Compound & Space group & System & Functional & Remark & Acceptor level (0/−) above E_v [eV] \\
\hline
Sc3InSe6 & R3 & Se on In's site & ML-hybrid DFT (HSE06) & further charges may be stable & 0.8 \\
BaMg(CO3)2 & #167 & vanadium replacing magnesium & ML-r2SCAN with HSE06 band edges & further charges may be stable & 5.7 \\